Estimates, from a fitted model

For each compound: ML-estimated α_L [ppm/K]; ML-estimated formation enthalpy [eV/atom]; ML-estimated point of fusion [K]; ML-estimated volume per atom [Å^3]
TbBe13: 8.7, -0.18, 1915, 9.63
NdB2Rh2N: 7.8, -0.82, 1993, 12.48
ZnAgSb: 20.3, -0.07, 844, 20.9
KCdInAs2: 18.7, -0.43, 1073, 27.5
Ba3N2: 16.0, -0.67, 1203, 27.6